Y2MnTlCuTe2Se3 (space group I-4m2) | ML-r²SCAN+rVV10 (remark: without LO-TO splitting) | highest Γ-point phonon frequency: 221 cm^-1
PbPaVO5 (space group C2/c) | ML-r²SCANh (remark: without LO-TO splitting) | highest Γ-point phonon frequency: 767 cm^-1